Estimated by a model fitted to DFT

Compound & Method & Remark & Work of separation [J/m²] \\
\hline
cubic Cu3TaS4 (110)/orthorhombic Bi2SiO5 (110) & estimated r2SCAN+rVV10 & - & 1 \\
Fm-3m Cu(100) on Cmce Ba5Sb4(100) & estimated r2SCAN+rVV10 & this method failed a lab check: work of separation & 1.65 \\
hexagonal NbGe2 (0001)/tetragonal FePt (001) & estimated r2SCAN+rVV10 & - & 4.37 \\
cubic TmNiSb (110)/cubic ScPdSb (110) & estimated r2SCAN+rVV10 & - & 3.02 \\
orthorhombic NiGe (101)/tetragonal CuPN2 (100) & estimated r2SCAN+rVV10 & this method failed a lab check: work of separation & 2.53 \\
cubic ThRh3 (110)/rhombohedral RbLaS2 (10-14) & estimated r2SCAN+rVV10 & this method failed a lab check: work of separation & 1.81 \\
hexagonal Ru (0001)/cubic Na (100) & estimated r2SCAN+rVV10 & - & 1.51 \\
P42/mnm RuO2(100) on Pnnm Pd2B(110) & estimated r2SCAN+rVV10 & - & 1.96 \\
P63/mmc Ti2AlC(0001) on Fm-3m K2Te(111) & estimated r2SCAN+rVV10 & this method failed a lab check: work of separation & 0.93 \\
P6422 TaSi2(10-10) on Fm-3m Ir2P(100) & estimated r2SCAN+rVV10 & - & 5.29 \\
Ir (111)/Ta-ended Ta2AlC (0001) (211 MAX type) interface & estimated r2SCAN+rVV10 & this method has passed no lab check, and failed one on pairs that react & 6.31 \\
I-4 ZnGa2Se4(100) on Fm-3m Li2O(111) & estimated r2SCAN+rVV10 & - & 0.19 \\
TaN (11-20) (P-6m2)/orthorhombic NiGe (101) & estimated r2SCAN+rVV10 & - & 3.07 \\
hexagonal MoP (10-11)/hexagonal LiPd (10-11) & estimated r2SCAN+rVV10 & - & 2.59 \\
TiSi2 (010) (Cmcm)/cubic MgSc2S4 (100) & estimated r2SCAN+rVV10 & this method failed a lab check: work of separation & 1.24 \\
cubic ScAl3 (110)/cubic SrF2 (110) & estimated r2SCAN+rVV10 & this method failed a lab check: work of separation & 0.96 \\